Mn7Sb10O18Br8 (space group P-1)
functional: ML-r2SCAN+U
largest sphere-integrated spin magnetic moment: 4.31 μ_B

CuAuF5 (space group C2/c)
functional: ML-r2SCAN+U
largest sphere-integrated spin magnetic moment: 0.73 μ_B

Ti3VMo2 (space group Cmmm)
functional: ML-r2SCAN meta-GGA
largest sphere-integrated spin magnetic moment: 1.80 μ_B

CrRhPt2 (space group P42/mmc)
functional: ML-r2SCAN meta-GGA
largest sphere-integrated spin magnetic moment: 3.01 μ_B

Sm2Fe2C3 (space group P-42m)
functional: ML-r2SCAN meta-GGA
remark: 4f moments left out
largest sphere-integrated spin magnetic moment: 1.61 μ_B

SrCrSb2H6F2 (space group P-31m)
functional: ML-r2SCAN+U
largest sphere-integrated spin magnetic moment: 3.06 μ_B

CeAsSe (space group Pnma)
functional: ML-r2SCAN meta-GGA
largest sphere-integrated spin magnetic moment: 0.97 μ_B

SrNiP2O7 (space group R-3c)
functional: ML-r2SCAN+U
largest sphere-integrated spin magnetic moment: 1.76 μ_B

Ta6FeSn (space group Pm-3)
functional: ML-r2SCAN meta-GGA
largest sphere-integrated spin magnetic moment: 2.46 μ_B

La3ReO8 (space group P21/c)
functional: ML-r2SCAN meta-GGA
largest sphere-integrated spin magnetic moment: 0.65 μ_B

Ta2ZnMo (space group I4/mmm)
functional: ML-r2SCAN meta-GGA
largest sphere-integrated spin magnetic moment: 0.25 μ_B

Rh2Fe2Ru (space group C2/m)
functional: ML-r2SCAN meta-GGA
largest sphere-integrated spin magnetic moment: 3.17 μ_B